| compound | space group | case | functional | result |
|---|---|---|---|---|
| YScO2(O2) | Imma | O migration by the vacancy mechanism, charge: -2, path: the easiest | ML-r2SCAN+U on a learned potential's paths | migration barrier 0.90 eV |
| calcium boride CaB2 | I4/mmm | - | ML-r²SCAN | plasma frequency 4.19 eV |